Approximate values: calculated results with some random noise added.

Note on Zn in place of Al or Ga at the interface of AlN on GaN(0001) (2.85×10¹⁴ per cm²): dopant energy at the interface relative to that in bulk AlN with approximate r²SCAN is -0.33 eV.
With the approximate r²SCAN functional, the dopant energy at the interface relative to that in bulk In0.25Ga0.75As for Te_As at the In0.25Ga0.75As/GaAs(001) interface (1.56·10¹⁴ at./cm²) works out to 0.09 eV.
In this work, the dopant energy at the interface relative to that in bulk GaAs for In0.25Ga0.75As on GaAs(001) with Cu incorporated interstitially at the interface (1.56·10¹⁴ at./cm²) at the approximate HSE level is -0.09 eV.
For the dopant energy at the interface relative to that in bulk GaN for C_N at the In0.25Ga0.75N/GaN(0001) interface (2.85·10¹⁴ at./cm²), the approximate r²SCAN value is about -0.20 eV.
Next is Mg substituting for Ga or In at the In0.5Ga0.5P/GaAs(001) interface (0.78·10¹⁴ at./cm²), where approximate r²SCAN puts the dopant energy at the interface relative to that in bulk GaAs at -0.1 eV.
In the case of As_N at the In0.25Ga0.75N/GaN(0001) interface (0.71·10¹⁴ at./cm²), the dopant energy at the interface relative to that in bulk GaN from approximate r²SCAN is -0.60 eV.
The predicted dopant energy at the interface relative to that in bulk Si0.5Ge0.5 for interstitial hydrogen at the interface of Si0.5Ge0.5 grown on (001)-oriented silicon (0.84·10¹⁴ at./cm²) (remark: the alloy is an ordered stand-in), using approximate r²SCAN, is -0.1 eV.
If you need the interface segregation energy E_seg with respect to bulk Ge for Sb_Ge or Sb_Si at the Ge/Si(001) interface (1.69·10¹⁴ at./cm²), approximate r²SCAN gives about -0.1 eV.
In approximate HSE, the dopant energy at the interface relative to that in bulk In0.5Ga0.5P associated with substitutional Sn on the Al, Ga or In site at the In0.5Al0.5P/In0.5Ga0.5P(001) heterointerface (1.55·10¹⁴ at./cm²) is 0.00 eV.
For the interface segregation energy E_seg with respect to bulk Ge for Zn in place of Ge at the interface of GaAs on Ge(001) (0.78×10¹⁴ per cm²), the approximate r²SCAN value is about -0.80 eV.
In the approximate HSE description of Cd substituting for Ga or In at the In0.5Ga0.5P/GaAs(001) interface (1.56·10¹⁴ at./cm²), the dopant energy at the interface relative to that in bulk GaAs is -0.1 eV.
Within approximate r²SCAN, the dopant energy at the interface relative to that in bulk GaAs for P in place of As at the interface of In0.25Ga0.75As on GaAs(001) (1.56×10¹⁴ per cm²) comes to 0.05 eV.
Approximate HSE | Al0.25Ga0.75N on GaN(0001) with Cl incorporated interstitially at the interface (2.85·10¹⁴ at./cm²) (remark: a nearly equal site gives another shift) | dopant energy at the interface relative to that in bulk GaN | about -0.1 eV
For the dopant energy at the interface relative to that in bulk GaN of Se_N at the AlN/GaN(0001) interface (2.85·10¹⁴ at./cm²), approximate r²SCAN yields about 0.1 eV.
